Rough figures, taken from calculations and perturbed at random

At the approximate HSE level, a Si vacancy next to Sn incorporated on the Ge sublattice in zinc blende SiGe (atomically ordered alloy) (remark: Sn_Ge(0) can rearrange into a lower defect) shows an association energy for (Sn_Ge-V_Si)[-] formed from Sn_Ge[0] + V_Si[-] (positive = bound) of 0.89 eV. According to approximate HSE, a P vacancy next to O incorporated on the P sublattice in zinc blende GaP (remark: the host may rearrange around O_P–v_P(+2); O_P–v_P can rearrange into a lower defect; v_P can rearrange into a lower defect) has an association energy for (O_P-V_P)[2+] formed from O_P[+] + V_P[+] (positive = bound) of 0.79 eV. At the approximate HSE level, a vacancy of Te next to a vacancy of Te in zinc-blende CdTe in F-43m shows an association energy for Fermi level in the middle of the gap (positive = bound) of -0.72 eV. At the approximate HSE level, Ag migration by the interstitial mechanism in BN in F-43m (zinc-blende, charge 0, unpaired electrons: 1) shows a migration barrier in all three dimensions of 2.86 eV.